Machine-learning estimates, not calculations

With surrogate HSE06, we obtain for the Au_C-Cl_C complex in 4H-SiC a binding energy of the -2 complex of 1.87 eV.
With ML-HSE06, we obtain for the Ca_Al-P_Al complex in α-Al2O3 a binding energy (positive if they attract) (Ca_Al(+1) + P_Al(+2) → Ca_Al–P_Al(+3)) of 0.05 eV.
Calculations on Ge on In's site next to I on O's site in bixbyite In2O3 in Ia-3 with ML-estimated HSE06 yield a neutral complex dissociation energy of -0.11 eV.
With ML-estimated HSE06, we obtain for a Li_i interstitial beside interstitial H in monoclinic HfO2 in P21/c (remark: shallow levels aren't counted) a ε(0/-2) − E_V of 5.69 eV.
Calculations on W replacing a Zr atom beside substitutional Hf on the Zr sublattice in monoclinic ZrO2 with surrogate HSE06 yield a neutral binding energy of 0.02 eV.
Calculations on the complex formed by the vanadium interstitial and the H interstitial in h-BN with estimated HSE06 hybrid DFT (remark: shallow levels aren't counted) yield a (+1/0) donor level above the valence band of 3.6 eV.
With ML-predicted DFT-HSE06, we obtain for Ge on Si's site next to interstitial vanadium (V, which isn't a vacancy) in diamond cubic Si in Fd-3m a binding energy (positive means attraction) for EF at the CBM of 0.03 eV.
With ML-HSE06, we obtain for interstitial Fe immediately neighbouring an extra Cu atom between lattice sites in wurtzite GaN a pair binding energy (Cu_i(+1) + Fe_i(0) + e⁻ → Cu_i–Fe_i(0)) of 0.88 eV.
With ML-predicted r2SCAN, we obtain for interstitial Co diffusion in ZnSe in F-43m (zinc-blende, charge +1) a hopping barrier for long-range diffusion of 0.43 eV.
Calculations on an As_Si substitution next to Mg replacing a Si atom in orthorhombic Si2N2O with ML-HSE06 yield a binding energy for As_Si(+1) + Mg_Si(0) → As_Si–Mg_Si(+1) of 0.71 eV.
With ML-HSE06, we obtain for the As_N-B_Al pair in wurtzite AlN a binding energy evaluated at the valence band's top of 1.94 eV.
Calculations on carbon on the oxygen site paired with carbon on the oxygen site in wurtzite ZnO with ML-HSE06 yield a charge-neutral pair binding energy of 1.61 eV.
Calculations on In on Hf's site next to La on Hf's site in HfZrO4 in Pc (an ordered alloy) with estimated HSE06 yield a binding energy for all-neutral constituents of 0.93 eV.
Calculations on interstitial Mn with a single C atom replacing Y as its nearest neighbour in cubic Y2O3 with ML-predicted HSE06 (remark: shallow levels aren't counted) yield a transition level above valence band (+2/0) of 3.45 eV.
With surrogate HSE06, we obtain for a nearest-neighbor pair of a Ge_i interstitial and B in place of one Ge atom in diamond-cubic Ge in Fd-3m a binding energy (positive if they attract) (B_Ge(-1) + Ge_i(+2) → B_Ge–Ge_i(+1)) of 1 eV.
Calculations on the Mn_Mo-F_i complex in 2H-MoS2 in P63/mmc with ML-predicted HSE06 yield a binding energy (positive if they attract) (Mn_Mo(0) + F_i(-1) → Mn_Mo–F_i(-1)) of 0.12 eV.